About these data: all values are estimated by a machine-learned model of the named method and are neither calculated nor measured. Some random noise has been added.

ML-estimated HSE06 predicts the defect-pair binding energy for the Y_Ge substitutional defect paired with the H interstitial at nearest-neighbour distance in germanium (remark: all defects neutral) to be 2.2 eV.
Checked the ML-estimated HSE06 binding energy (cost of moving the two defects far apart, all species neutral) for the nearest-neighbour configuration of one Al atom in an interstitial position and an extra Nb atom between lattice sites in Ge (Fd-3m) and got 1.3 eV.
If ML-estimated r2SCAN is used for Ge occupying one Si site at the junction of amorphous TiO2 and Si(001) (remark: an idealized interface; a learned potential made the glass), the resulting energy of segregation (dopant at the optimal interface site minus dopant in the semiconductor) is about -0.14 eV.
If ML-estimated HSE06 is used for a defect pair in zinc-blende InP with substitutional N on the P site next to one N atom in place of a host P atom, the resulting neutral binding energy (referenced to the two isolated neutral defects, positive if pairing is favoured) is about 0.3 eV.
In this work, the relaxed interfacial work of separation for the Tl(0001)/ζ-Fe2N-type Mo2C(110) junction incorporating 14.2 Cr atoms per square nanometre (remark: not checked against measurements) at the ML-estimated r2SCAN level is 1.9 J/m².
For CuAu(101) on Si-ended X1 oxyorthosilicate-type La2SiO5(010) with F at 0.20 monolayer coverage trapped beneath the film (remark: not checked against measurements), we find the ML-estimated r2SCAN relaxed work of adhesion to be 1.1 J/m².
Modelling a single Au interstitial at the Si(110) face beneath a layer of BaGe6 (relaxed from COD 4341768) (remark: an idealized interface) with ML-estimated r2SCAN, one finds that the segregation energy (final minus initial energy as the dopant leaves the semiconductor interior for the best interface site) is -2.6 eV.
Applied to the Al3Sc(111)/Al-ended Ta2AlC(0001) (211 MAX structure) junction incorporating 1.1e15 atoms/cm² of B (remark: this method has passed no lab check, and failed one on pairs that react), ML-estimated r2SCAN+rVV10 gives the relaxed work of separation (cost per unit area of detaching the film, with the impurity on the more favourable face) as about 2.65 J/m2.
Modelling SiGe, ordered as zinc blende (the real alloy is random) containing interstitial Sc and Ba at a site normally held by Si as nearest neighbours with ML-estimated HSE06, one finds that the neutral complex binding energy is 2.5 eV.
The ML-estimated r2SCAN functional places the relaxed interfacial work of separation for an overlayer of Mo(110) on Ta3N5(110) (pseudobrookite structure) with 2.7 atoms of Si per square nanometre at the buried interface (remark: not checked against measurements) at 1.8 J/m2.
For S at a site normally held by P and the Ag_Ga substitutional defect on neighbouring sites in zinc-blende GaP, the binding energy (separated minus paired, all defects neutral) expected from ML-estimated HSE06 is 2.08 eV.
The value we adopt for the ML-estimated r2SCAN impurity-modified work of separation of the Pd(001)/HfO2(210) (polar orthorhombic hafnia structure) interface after the addition of 14.0 atoms/nm² of H (remark: not checked against measurements) is 0.7 J/m2.
